Machine-learning estimates, not calculations

ML-r2SCAN+rVV10 run on cubic CoGa (110) covered by rhombohedral nickel carbide (011̄2) finished: work of separation = 3.75 J/m²